Properties predicted by machine learning for known or invented materials (not first-principles results)

Crystal, Symmetry, Method, E_form [eV per atom]
P₂SiZn, No. 156, ML-PBEsol, -0.17
Mg₅PdTa₂, No. 42, ML-r2SCAN, -0.05
YbCo2Si2, I4/mmm, ML-r2SCAN, -0.69
Sr2Pt4AlGe3, P-4m2, ML-r2SCAN, -0.91
Co₂Se₃, No. 167, ML-r2SCAN, -0.28
InMnTa₆, No. 200, ML-r2SCAN, 0.02
Ca3Zn10Pb2O15, I-42d, ML-r2SCAN, -1.83
Mo8O17F15, P-1, ML-HSE06, -2.16
P₂SeTe₂, No. 14, ML-r²SCAN+D4, 0.02
LaO₆Sr₂Ta, No. 4, ML-r2SCAN, -3.40
AuRhTi₆, No. 31, ML-PBEsol, -0.37
BeBr₅CaH₄KSn₂, No. 11, ML-r²SCAN+rVV10, -1.00
Al₃Ir₄Li, No. 191, ML-r2SCAN, -0.76
AgNbO₄Pd, No. 11, ML-r2SCAN, -1.57
B₃Ga₂PY₆, No. 12, ML-r2SCAN, -0.67
Sr6Al2Fe3Sn6Ge9, P31m, ML-r2SCAN, -0.34